Machine-learning estimates, not calculations

rutile TiO<sub>2</sub>, Hf interstitial migration, +2 charge state by ML-estimated r²SCAN -> migration barrier 1.83 eV
ordered zinc blende InGaAs<sub>2</sub>, H interstitial migration, -1 charge state by ML-estimated r²SCAN -> migration barrier 0.72 eV
4H-SiC, In interstitial migration, +1 charge state by ML-HSE06 -> migration barrier 2.29 eV
bixbyite Sc<sub>2</sub>O<sub>3</sub>, vacancy-assisted diffusion of substitutional Mn on Sc sites, -2 charge state by surrogate r²SCAN -> migration barrier 2.64 eV
zircon-type HfSiO<sub>4</sub>, Mn interstitial migration, +2 charge state by surrogate r²SCAN -> migration barrier 0.33 eV
θ-Al<sub>2</sub>O<sub>3</sub>, Re interstitial migration, neutral by ML-HSE06 -> migration barrier 0.65 eV